monoclinic O₄₁Rh₂₄V₂ (No. 5); ML-HSE; predicted energy gap: 1.8 eV
monoclinic BiFrO₂ (No. 15); ML-HSE; predicted energy gap: 3.3 eV
rhombohedral Ni₄O₁₄SbTa₃ (No. 166); ML-HSE; predicted energy gap: 4.2 eV
Ba6SrCa2Al6O18 (R-3m); ML-HSE; predicted energy gap: 5.6 eV
RbNaTcBr6 (R-3); ML-HSE; predicted energy gap: 2.8 eV
trigonal Al₉Ba₈Gd₄O₂₈Sb₃ (No. 150); ML-HSE; predicted energy gap: 1.7 eV
rhombohedral O₆PbSnTiZr (No. 160); ML-GW (G0W0@r2SCAN); predicted energy gap: 3.6 eV
YAl3C3 (P63mc); ML-HSE; predicted energy gap: 0.7 eV
xenotime-type LaO₄P; ML-DD-r2SCANH with spin-orbit coupling; predicted energy gap: 9.2 eV
monoclinic Co₂HgS₂SiTe₂ (No. 5); ML-HSE; predicted energy gap: 1.2 eV
monoclinic Hg₂O₈Pb₃ (No. 12); ML-HSE; predicted energy gap: 0.5 eV
triclinic Al₂As₃GaO₈S₃ (No. 2); ML-HSE; predicted energy gap: 3.7 eV
tetragonal Cs₃F₅OZr (No. 107); ML-HSE; predicted energy gap: 6.3 eV
NaZn2AlTe4 (I-4); ML-HSE; predicted energy gap: 2.3 eV
cubic F₆LiTl₃ (No. 225); ML-HSE; predicted energy gap: 4.3 eV
monoclinic C₁₄H₁₉N₃ (No. 4); ML-HSE; predicted energy gap: 4.2 eV
hexagonal Ba₅Cl₉ (No. 194); ML-HSE; predicted energy gap: 0.1 eV
monoclinic LiO₂Y (No. 14); an ML model of an optimally tuned hybrid with spin-orbit coupling; predicted energy gap: 6.9 eV
tetragonal Ag₈LaO₃₂Sc₇Sr₁₆ (No. 139); ML-HSE; predicted energy gap: 3.1 eV
CsS3Br2 (P-1); ML-HSE; predicted energy gap: 2.6 eV
kesterite Ag₂Se₄SiZn; ML-HSE; predicted energy gap: 2.0 eV
Ag2Mg3Br8 (P41); ML-HSE; predicted energy gap: 4.0 eV
cubic Pd₃Tl (No. 221); ML-HSE; predicted energy gap: 0.0 eV
K2CdGeSe2S2 (Fmm2); ML-HSE; predicted energy gap: 3.0 eV
triclinic FH₁₃N₂O₃S₁₅ (No. 2); ML-HSE; predicted energy gap: 3.6 eV
rhombohedral Cr₂Nb₃O₁₄Rb (No. 166); ML-HSE; predicted energy gap: 3.0 eV
tetragonal Ba₂MnO₉W₃ (No. 129); ML-HSE; predicted energy gap: 0.3 eV
triclinic C₂₄H₁₈Y₁₀O₁₀ (No. 2); ML-HSE; predicted energy gap: 3.3 eV
orthorhombic CuH₅KLa (No. 40); ML-HSE; predicted energy gap: 2.3 eV
monoclinic CuTe₄V₂ (No. 12); ML-HSE; predicted energy gap: 0.0 eV
triclinic Na₂O₂₅Ti₁₂ (No. 1); ML-HSE; predicted energy gap: 4.4 eV
Li2C5O5·2H2O (C2/c); ML-HSE; predicted energy gap: 3.3 eV